Estimates, from a fitted model

For each compound: ML-estimated bulk modulus B [GPa]; ML-estimated shear modulus μ [GPa]; ML-estimated volume per atom V₀ [Å^3]; ML-estimated thermal conductivity [W/(m K)]
NaO4Ti is 51, 26, 12.5, 2.51
Mn3Se4 is 38, 20, 21, 1.52
RbSrPO4 is 60, 32, 14.9, 1.60
I2N is 11, 6.5, 32, 1.65
SbAgGe2O6 is 59, 28, 14.1, 1.55
Li2Co(TeO3)2 is 47, 25, 13.4, 1.42
Ta5Sr4P4 is 90, 44, 22, 8.1
GeB12 is 180, 170, 8.1, 26.9
Sr0.9S0.1 is 14, 6.2, 51, 3.10
CaCoO2 is 110, 55, 12.5, 4.73
SrAl2(GeO4)2 (space group C2/c) is 80, 36, 14.4, 2.75
La4Ti2ReO12 is 150, 65, 12.8, 1.89
Ce2Si4Ir5Ru3 is 200, 80, 15.8, 3.81
ReC2 is 400, 320, 9.1, 130
Y0.7Hf0.3 is 51, 28, 29, 8.6
CdSb2 is 34, 16, 31, 2.11
CeSc7Pt2 is 71, 27, 23, 1.72
CsCuVO4 is 39, 20, 16.8, 1.79
TeF6 is 9, 7.7, 15.2, 1.91
Ba2NBr is 41, 19, 29, 1.22
CdLi2Si is 45, 29, 16.8, 2.45
ordered Si0.5Ge0.5S2 is 26, 17, 23, 3.63
Pr10Ni2Ir6O29 is 160, 51, 12.6, 2.38
B4AsF9 is 7.9, 5.1, 14.9, 1.95
Mg2.8Hg0.2Sb1.4925Bi0.4975Te0.01 is 43, 15, 27, 1.07
CsEu(FeP)4 is 58, 46, 18.5, 3.43
ZrTa2 is 140, 34, 20, 16.3
Ge0.36TePb0.64 is 35, 18, 31, 0.85
Ga2Ta is 130, 75, 17.0, 13.6
Cd4Ni is 68, 29, 20, 38.5
HoNb4 is 130, 28, 20, 16.9
CeScI3Br3 is 15, 9, 37, 0.73